Estimated by a model fitted to DFT

Cmcm NiB(010) on Fm-3m NbC(100); surrogate r2SCAN+rVV10; ideal work of separation (W_sep): 2.16 J m-2
R3m Sb2TeSe2(0001) on a Cmcm TlI(010) substrate; surrogate r2SCAN+rVV10; ideal work of separation (W_sep): 0.31 J m-2
P4/mmm MnPt(001) on a Fm-3m Pt(110) substrate; surrogate r2SCAN+rVV10; ideal work of separation (W_sep): 5.06 J m-2
Im-3m V(111) on a Fm-3m NiSi2(110) substrate; surrogate r2SCAN+rVV10; ideal work of separation (W_sep): 4.13 J m-2
P21/m HfS3(001) on a Pnma Sr3GeO(100) substrate; surrogate r2SCAN+rVV10; ideal work of separation (W_sep): 1.34 J m-2
Pm-3n Mo3Ge(100) on Im-3m Cr(110); surrogate r2SCAN+rVV10; ideal work of separation (W_sep): 4.16 J m-2
P6/mmm CoSn(0001) on a Pmmn Cu3Al(100) substrate; surrogate r2SCAN+rVV10; ideal work of separation (W_sep): 3.77 J m-2
Co(0001) bonded to YTaO4(−111) (M′-fergusonite type); surrogate r2SCAN+rVV10 (remark: this method failed a lab check: a work of adhesion's change between two substrates); separation work: 1.15 J m-2
Pnnm RuP2(101) on F-43m InAs(110); surrogate r2SCAN+rVV10; ideal work of separation (W_sep): 1.44 J m-2
Fm-3m SnF3(100) on F-43m InAs(100); surrogate r2SCAN+rVV10; ideal work of separation (W_sep): 0.61 J m-2
P4/mmm TiAl(110) on a Pm-3m TmAu(100) substrate; surrogate r2SCAN+rVV10; ideal work of separation (W_sep): 2.82 J m-2
Pnma SrRuO3(010) on a Fm-3m LaS(100) substrate; surrogate r2SCAN+rVV10; ideal work of separation (W_sep): 3.84 J m-2
Pm-3m TiIr3(110) on Cmmm Ta5B6(010); surrogate r2SCAN+rVV10; ideal work of separation (W_sep): 5.83 J m-2
P-6m2 TaN(10-11) on a P4/nmm SnO(001) substrate; surrogate r2SCAN+rVV10 (remark: this method failed a lab check: work of separation); ideal work of separation (W_sep): 1.81 J m-2
Pm-3m ZrRh3(110) on a P212121 BaGeO3(001) substrate; surrogate r2SCAN+rVV10 (remark: this method failed a lab check: work of separation); ideal work of separation (W_sep): 1.56 J m-2
Fm-3m Ir(100) on a P-3m1 HfSe2(0001) substrate; surrogate r2SCAN+rVV10 (remark: this method failed a lab check: work of separation); ideal work of separation (W_sep): 1.26 J m-2
P63/mmc Ti(10-10) on a C2/m Ni3Sn4(100) substrate; surrogate r2SCAN+rVV10; ideal work of separation (W_sep): 3.88 J m-2
I-42m V3S(110) on an I4/mmm Sr4As2O(001) substrate; surrogate r2SCAN+rVV10 (remark: this method failed a lab check: work of separation); ideal work of separation (W_sep): 1.04 J m-2
P4/mbm Nb3B2(100) on a C2/m Ni3Sn4(100) substrate; surrogate r2SCAN+rVV10; ideal work of separation (W_sep): 3.97 J m-2
R-3m PdCoO2(0001) on a R3c BiAlO3(11-20) substrate; surrogate r2SCAN+rVV10 (remark: this method failed a lab check: work of separation); ideal work of separation (W_sep): 2.59 J m-2
P-4m2 AlInP2(112) [zincblende (110)] on a Fm-3m CaF2(110) substrate; surrogate r2SCAN+rVV10; ideal work of separation (W_sep): 1.07 J m-2
P63/mmc Tm(0001) on a P6/mmm YB2(10-11) substrate; surrogate r2SCAN+rVV10; ideal work of separation (W_sep): 2.72 J m-2
Cmcm YBO3(100) on a P42/m PdS(110) substrate; surrogate r2SCAN+rVV10; ideal work of separation (W_sep): 0.75 J m-2
Pm-3m BaSnO3(100) on F-43m AlAs(100); surrogate r2SCAN+rVV10; ideal work of separation (W_sep): 2.29 J m-2